Output of a DFT surrogate (not first-principles results).

Calculations on Y6RhP2 (P-62m) with ML-r2SCAN+rVV10 (remark: probably metallic, and in good metals electrons carry most of the heat) yield a minimum phonon thermal conductivity of 0.676 W/mK.